Machine-learning estimates for known or invented materials (not calculations).

| Compound | Symmetry | Theory | Birefringence value (Δn) at λ = 589 nm |
|---|---|---|---|
| AlAs3O9 | P2_1/c | ML-r2SCAN shifted to the HSE06 gap | 0.026 |
| As16H26N2S2 | P-1 | ML-r2SCAN+rVV10 shifted to the HSE06 gap | 0.40 |
| C12H9I4N2O2 | P-1 | ML-r2SCAN+rVV10 shifted to the HSE06 gap | 1.26 |
| C28H37I3O9 | P1 | ML-r2SCAN+rVV10 shifted to the HSE06 gap | 0.169 |
| C8H18Cl3TaN2O6 | C2 | ML-r2SCAN+U+rVV10 shifted to the HSE06 gap | 0.075 |
| Na3GaU2N6 | C2/m | ML-r2SCAN shifted to the HSE06 gap | 0.62 |
| C18H14ClNO3 | P2_1 | ML-r2SCAN+rVV10 shifted to the HSE06 gap | 0.32 |
| KLiAg2Cl4 | I222 | ML-r2SCAN+rVV10 shifted to the HSE06 gap | 0.073 |
| Pu2LaRuO8 | Cmmm | ML-r2SCAN shifted to the HSE06 gap | 0.82 |
| Rb2GeH5F | P4_2/mmc | ML-r2SCAN shifted to the HSE06 gap | 0.029 |
| C32H28Co3N6O10 | P-1 | ML-r2SCAN+rVV10 shifted to the HSE06 gap | 0.32 |
| Ca6ScAsN4 | P-1 | ML-r2SCAN shifted to the HSE06 gap | 0.196 |